crystalline Tc in contact with ZrO2 by ML-r2SCAN meta-GGA (remark: a learned potential made the glass; this method failed a lab check) → effective work function 4.2 eV
MoLa in contact with Al2O3 by ML-r2SCAN meta-GGA (remark: a learned potential made the glass; this method failed a lab check) → effective work function 3.4 eV
crystalline IrNb in contact with HfO2 by ML-r2SCAN meta-GGA (remark: a learned potential made the glass; this method failed a lab check) → effective work function 4.2 eV
FeIr in contact with ZrO2 by ML-r2SCAN meta-GGA (remark: a learned potential made the glass; this method failed a lab check) → effective work function 4.6 eV
crystalline Zr3HfN4 on amorphous ZrO2 with 4.5 O/nm² between them by ML-r2SCAN meta-GGA (remark: a learned potential made the glass; this method failed a lab check) → effective work function 3.8 eV
Ca3Ir on amorphous HfO2 by ML-r2SCAN meta-GGA (remark: a learned potential made the glass; this method failed a lab check) → effective work function 3.3 eV
AlCd in contact with Al2O3, with 4.5 interfacial O atoms per nm² by ML-r2SCAN meta-GGA (remark: a learned potential made the glass; this method failed a lab check) → effective work function 4.0 eV
crystalline NbPt in contact with Al2O3 by ML-r2SCAN meta-GGA (remark: a learned potential made the glass; this method failed a lab check) → effective work function 4.5 eV
FeZr in contact with Al2O3 by ML-r2SCAN meta-GGA (remark: a learned potential made the glass; this method failed a lab check) → effective work function 3.6 eV
crystalline Ni3Al in contact with HfO2, with 4.5 interfacial O atoms per nm² by ML-r2SCAN meta-GGA (remark: a learned potential made the glass; this method failed a lab check) → effective work function 4.8 eV
crystalline NiRu on amorphous ZrO2 with 7 O/nm² between them by ML-r2SCAN meta-GGA (remark: a learned potential made the glass; this method failed a lab check) → effective work function 5.4 eV
crystalline Mo3VC4 on amorphous Al2O3 with 4.5 O/nm² between them by ML-r2SCAN meta-GGA (remark: a learned potential made the glass; this method failed a lab check) → effective work function 4.4 eV
IrSi in contact with ZrO2 by ML-r2SCAN meta-GGA (remark: a learned potential made the glass; this method failed a lab check) → effective work function 4.1 eV
largely disordered Sc3Ni in contact with HfSiO4, with 4.5 interfacial O atoms per nm² by ML-r2SCAN meta-GGA (remark: a learned potential made the glass; this method failed a lab check) → effective work function 3.7 eV
AlHf in contact with SiO2 by ML-r2SCAN meta-GGA (remark: a learned potential made the glass; this method failed a lab check) → effective work function 3.9 eV
LaSi in contact with ZrO2, with 2 interfacial O atoms per nm² by ML-r2SCAN meta-GGA (remark: a learned potential made the glass; this method failed a lab check) → effective work function 3.5 eV